Estimates from a network trained on simulations for materials that may not exist:

When BeGa2SiN4 in Pna21 is calculated with ML-r2SCAN, the shear modulus G is 142 GPa.
When MoScB24 in R-3m is calculated with ML-r2SCAN, the shear modulus G is 205 GPa.
We ran ML-r²SCAN, from the Fermi surface on TlLu2B3 in P-3m1 and found that its direction-averaged plasma frequency is 4.57 eV.
We ran ML-r2SCAN on Ga3MnNa4Sb5 in P212121 and found that its ε(0) is 18.8.